# Neural-network predictions for materials that may not exist (not calculations)

We ran ML-r²SCAN on a (001) slab of CoNiPd₃ intermetallic (P2₁/m) and found that its work function is 4.82 eV.
When AuCu₂Rh₂Sn₂Zr₂ (R3̄m) is calculated with ML-r²SCAN, the shear modulus is 25.0 GPa.
We ran ML-r²SCAN on BaKMoO₆Y (F4̄3m) (T/K = 300) and found that its isotopically pure lattice thermal conductivity is 3.06 W/(m K).
We ran ML-r2SCAN+rVV10 with HSE06 band edges on ML SnS supported on Al(111) (remark: this method failed a lab check) and found that its electron barrier is 0.84 eV.
When amorphous Sb75Ti25 oxynitride with 33% N is calculated with ML-r²SCAN (remark: a learned potential made the glass), the estimated gap with tail states is 1.89 eV.
We ran ML-HSE06 + spin-orbit coupling on the GaAs–Al₀.₃₇₅Ga₀.₆₂₅As₀.₆₂₅P₀.₃₇₅ heterointerface, (110) orientation, at the in-plane lattice constant of GaAs (remark: this method failed a lab check) and found that its hole barrier from the first layer into the second is 0.34 eV.
We ran ML-r²SCAN on La₂PtGa₇ intermetallic (P4̄m2) and found that its shear modulus is 35.8 GPa.
When LaB6 on Si(110), with segregated Er is calculated with ML-r²SCAN, the interface energy is 0.87 J/m².